# A fitted model's guesses for possibly hypothetical materials (not first-principles results)

[ML-r2SCAN+U+rVV10] ThZrSe2S3 in Pmmn: energy of formation = -1.66 eV/atom
[ML-r2SCAN meta-GGA] Rb2Cd3SiP4 in C222: energy of formation = -0.40 eV/atom
[ML-OFR2] Hf2TiC3 in I4/mmm: energy of formation = -0.97 eV/atom
[ML-r2SCAN meta-GGA] SrRh2ScSi in I4mm: energy of formation = -0.86 eV/atom
[ML-r2SCAN meta-GGA] Sr2Al4In5 in Immm: energy of formation = -0.24 eV/atom
[ML-r2SCAN meta-GGA] PrMn2H in R3: energy of formation = -0.15 eV/atom
[ML-r2SCAN meta-GGA] Pt5ZnP in P4/mmm: energy of formation = -0.46 eV/atom
[ML-r2SCAN+rVV10] Rb3Gd2SbBr12 in Pm: energy of formation = -1.80 eV/atom
[ML-r2SCAN meta-GGA] ZrHg2 in P-1: energy of formation = -0.17 eV/atom
[ML-r2SCAN meta-GGA] SrCa2Pd7As2 in R-3m: energy of formation = -0.75 eV/atom
[ML-r2SCAN meta-GGA] Ac4Sb3K in Cmmm: energy of formation = -1.13 eV/atom
[ML-r2SCAN+rVV10] Tl5O2 in C2/m: energy of formation = -0.59 eV/atom
[ML-r2SCAN meta-GGA] Ca3InBi2N in Immm: energy of formation = -0.88 eV/atom
[ML-r2SCAN meta-GGA] TiTaSe in P4/nmm: energy of formation = -0.82 eV/atom
[ML-r2SCAN meta-GGA] La12HfNbZn4Au6 in I4/mmm: energy of formation = -0.47 eV/atom
[ML-r2SCAN meta-GGA] PrFeCd2 in Cmcm: energy of formation = -0.09 eV/atom